Sc₄GaBO₉ (space group No. 11) was studied in ML-r2SCAN meta-GGA, where its directionally averaged lattice thermal conductivity κl at 300 K for a monoisotopic composition (Peierls–Boltzmann equation, r2SCAN) equals 6 W/(m K).
the YPt₂/InP (001) interface was studied in ML-r2SCAN with HSE06 band edges (remark: this method failed a lab check), where its Schottky barrier to the conduction band equals 0.1 eV.
CaAgSb (space group No. 147) was studied in ML-r2SCAN+rVV10, where its αV/3 at 300 K equals 17 10⁻⁶/K.
Ag_Al in In₇AlAs₈ (space group No. 216) was studied in ML-r2SCAN+rVV10 with HSE06 band edges (remark: further charges may be stable), where its (0/-1) thermodynamic transition level above the valence band edge equals 0.1 eV.